Read every value below as a machine-learned estimate of what the stated method would give, not as a calculation or measurement. Some random noise has been added.

With the ML-estimated r2SCAN functional, the segregation energy (best interface site versus semiconductor bulk, negative values favour pile-up) for substitutional Be at the interface between Mo3Ge (A15) and Si(111) (remark: an idealized interface) works out to -2.13 eV.
For substitutional In located at the SiGe(110)/Re (hcp) boundary (remark: an idealized interface), the interfacial segregation energy (energy at the preferred interface site, taking the semiconductor interior as zero) expected from ML-estimated r2SCAN is -0.9 eV.
What does ML-estimated r2SCAN give for the bulk-to-interface transfer energy (dopant energy at the best interface site minus that in the semiconductor) of interstitial O at the interface of LaIr2 on SiGe(001) (remark: an idealized interface)? about -2.8 eV.
When Mg occupying one Ge site at the buried interface of Mo3Ge-covered Ge(110) (remark: an idealized interface) is treated with ML-estimated r2SCAN, the segregation energy per dopant atom is about -1.8 eV.
Going by ML-estimated r2SCAN, the segregation energy (negative when the best interface site is more stable than a site inside the semiconductor) for the Zr/Ge(111) interface with a single Mn interstitial (remark: an idealized interface) should be -2.9 eV.
The entry for the Sb-on-Si substitution at the plane of contact between Mo3Ge and Si(110) (remark: an idealized interface) records the ML-estimated r2SCAN energy of segregation (dopant at the optimal interface site minus dopant in the semiconductor) as -0.85 eV.
What does ML-estimated r2SCAN give for the segregation energy (energy change on moving the dopant from inside the semiconductor to its most stable interface site) of a single Na interstitial at the interface of Li on SiGe(110) (remark: an idealized interface)? -1.22 eV.
Result for C at an interstitial site at the interface between Ni2Si and Ge(111) (remark: an idealized interface), ML-estimated r2SCAN level, segregation energy per atom (most stable interface position minus a position inside the semiconductor): -2.29 eV.
We report the ML-estimated r2SCAN interface segregation energy (referenced to the dopant inside the semiconductor, negative if the best interface site attracts it) for substitutional Ga on the Si site at the junction of Pt2Si and Si(111) (remark: an idealized interface) as -0.2 eV.
For a system consisting of substitutional P on the Si site at the interface between IrSi and SiGe(110) (remark: an idealized interface), the ML-estimated r2SCAN bulk-to-interface transfer energy (dopant energy at the best interface site minus that in the semiconductor) is -0.6 eV.
With the ML-estimated r2SCAN functional, the interface segregation energy for a single vanadium interstitial placed at the NiGa-on-Si(001) interface (remark: an idealized interface) works out to about -1.7 eV.
The ML-estimated r2SCAN data give the interfacial segregation energy for an interstitial Ag atom located at the Si(110)/PdGa5 (relaxed from COD 1522867) boundary (remark: an idealized interface) as -2.4 eV.
The ML-estimated r2SCAN result for the dopant segregation energy (best interface site relative to the semiconductor interior, negative if the interface is preferred) of substitutional S on the Si site placed at the Rh2Ge-on-Si(001) interface (remark: an idealized interface) is -2.1 eV.
The ML-estimated r2SCAN segregation energy (best interface site versus semiconductor bulk, negative values favour pile-up) for a single Cr interstitial at the boundary between SiGe(001) and a film of amorphous Ca0.8Ge0.2O1.2 (remark: an idealized interface; a learned potential made the glass) is about -1.7 eV.
Q: What is the ML-estimated r2SCAN interfacial dopant segregation energy for an extra Li atom between lattice sites at the interface of amorphous SiO1.22N0.52 on Si(001) (remark: an idealized interface; a learned potential made the glass)? A: -1.6 eV.
For Ru at an interstitial site at the interface of TiN on Si(110) (remark: an idealized interface), we find the ML-estimated r2SCAN interfacial segregation energy to be -2.8 eV.
The dopant segregation energy (best interface site relative to the semiconductor interior, negative if the interface is preferred) obtained with ML-estimated r2SCAN for amorphous Hf2La2O7 on Si(001) with the H interstitial at the interface (remark: an idealized interface; a learned potential made the glass) is about -1.4 eV.
